| crystal | symmetry | method | magnetization M [μB/atom] |
|---|---|---|---|
| ZnGa7Cu7SbPd8 | #62 | ML-r²SCAN | 0.00 |